Surrogate-model predictions for materials that may not exist (not simulated directly).

[an ML model of a dielectric-dependent hybrid + spin-orbit coupling] β-Al0.25In0.25Ga1.5O3/β-AlGaO3 on β-Al0.75Ga1.25O3(−201) (remark: this method failed a lab check): electron barrier from β-Al0.25In0.25Ga1.5O3 into β-AlGaO3 = 0.8 eV